Estimates, from a fitted model

Columns: ML-estimated total thermal conductivity [W/(m K)]; ML-estimated Debye temperature Θ_D [K]
Ag3Te1.4VS2.6 is 0.58, 162
Ti0.9063Rb0.1007O2 is 2.9, 569
Zn0.25Cd0.75Cr2Se4 is 2.7, 243
Rb2Ag3Cl5 is 0.38, 154
Ca0.89Sr0.11F2 is 5.0, 481
Tl3VO4 (I-43m) is 0.9, 159
Y0.98Sc0.02PO4 is 10, 570
N3NaS4 is 2.3, 223
Ce0.51Y0.49 (R-3m) is 10, 163
Rb2AgSbBr6 (Fm-3m) is 0.41, 142
Ag3CrS3.57Se0.43 is 0.42, 178
Al2Mo3O12 is 4.6, 410
SnCd2S4 is 1.4, 225
MnAuBr5 is 0.68, 122
NaAgS is 0.9, 255
Ga0.18In0.82P is 14, 320